Estimates for ideal, clean interfaces

| Formula | Theory | Remark | Work of separation [J/m²] |
|---|---|---|---|
| TbMg(100) [Pm-3m]/CuMnAs(100) [P4/nmm] junction | ML-estimated r2SCAN+rVV10 | - | 2.6 |
| P63mc AlN(10-10) on C2/c CaGa4O7(100) | ML-estimated r2SCAN+rVV10 | - | 3.04 |
| Ni3P(110) [I-4]/PdCoO2(0001) [R-3m] junction | ML-estimated r2SCAN+rVV10 | - | 3.88 |
| I4/mcm Cr5B3(001) on Pcca BiGaO3(001) | ML-estimated r2SCAN+rVV10 | this method failed a lab check: work of separation | 2.66 |
| BaSe(100) [Fm-3m]/Y6WO12(11-20) [R-3] junction | ML-estimated r2SCAN+rVV10 | - | 0.89 |
| Y2C(0001) [R-3m]/Sm(0001) [P6_3/mmc] junction | ML-estimated r2SCAN+rVV10 | - | 2.01 |
| LaZn5(11-21) [P6/mmm]/Ti5Si4(101) [P4_12_12] junction | ML-estimated r2SCAN+rVV10 | - | 2.82 |
| TiO2(100) [P4_2/mnm]/LiO(11-20) [P6_3/mmc] junction | ML-estimated r2SCAN+rVV10 | - | 1.28 |
| TiS3(101) [P2_1/m]/GeAsSe(001) [Pnna] junction | ML-estimated r2SCAN+rVV10 | - | 0.22 |
| Cmcm SrSn(111) on Pm-3m LaCd(110) | ML-estimated r2SCAN+rVV10 | - | 1.47 |
| W2C(111) [Pbcn]/LuPd(110) [Pm-3m] junction | ML-estimated r2SCAN+rVV10 | - | 3.35 |
| Fm-3m HfN(100) on F-43m Li2AgSb(100) | ML-estimated r2SCAN+rVV10 | this method failed a lab check: work of separation | 1.55 |
| Be(0001) [P6_3/mmc]/TbMg(100) [Pm-3m] junction | ML-estimated r2SCAN+rVV10 | - | 2.57 |
| NiAl(110)/Zr-terminated SrZrO3(010) (orthorhombic perovskite type) | ML-estimated r2SCAN+rVV10 | this method failed a lab check: a work of adhesion's change between two substrates | 1.29 |
| PrMg(100) [Pm-3m]/PtSn2(110) [Fm-3m] junction | ML-estimated r2SCAN+rVV10 | - | 2.4 |
| Nb3Pt(110) [Pm-3n]/WB2(0001) [P6_3/mmc] junction | ML-estimated r2SCAN+rVV10 | - | 5.07 |